Machine-learning estimates, not calculations

| compound | space group | case | method | result |
|---|---|---|---|---|
| baddeleyite-type HfO2 | - | complex formed by a niobium atom occupying a hafnium lattice site and a fluorine atom occupying an oxygen lattice site (NbHf–FO) | ML-predicted HSE06 hybrid DFT | binding energy for E_F = E_v + E_g/2 (positive means attraction) -0.31 eV |
| BN | F-43m | O on N's site next to interstitial Mn | ML-HSE06 hybrid DFT | binding energy for neutral pair from neutral constituents (positive means attraction) 2.28 eV |
| Ga1 N1 | - | complex formed by a vacant gallium site and a hafnium atom occupying a gallium lattice site (VGa–HfGa) | ML-predicted HSE06 hybrid DFT | binding energy for E_F = E_v + E_g/2 (positive means attraction) 1.26 eV |
| alpha-quartz SiO2 | P3_221 | complex formed by a sulfur atom occupying an oxygen lattice site and a hafnium atom occupying a silicon lattice site (SO–HfSi) | estimated HSE06 hybrid DFT | binding energy for Hf_Si[0] + S_O[+1] -> (Hf_Si-S_O)[+1] (positive means attraction) 0.68 eV |
| 4H-SiC | - | complex formed by a fluorine atom occupying a carbon lattice site and a chromium atom occupying a carbon lattice site (FC–CrC) | ML-HSE06 hybrid DFT | binding energy for Cr_C[0] + F_C[+1] -> (Cr_C-F_C)[+1] (positive means attraction) 1.21 eV |
| Si | - | complex formed by vanadium in an interstitial position and cobalt in an interstitial position | ML-HSE06 hybrid DFT | binding energy for neutral pair from neutral constituents (positive means attraction) 0.93 eV |
| 2H-WS2 | P63/mmc | B on W's site next to Fe on W's site | estimated HSE06 hybrid DFT | binding energy for B_W[-1] + Fe_W[0] -> (B_W-Fe_W)[-1] (positive means attraction) 0.13 eV |
| corundum (Al2O3) | - | complex formed by a selenium atom occupying an oxygen lattice site and a fluorine atom occupying an oxygen lattice site (SeO–FO) | surrogate HSE06 hybrid DFT | binding energy for F_O[-1] + Se_O[0] -> (F_O-Se_O)[-1] (positive means attraction) 1.05 eV |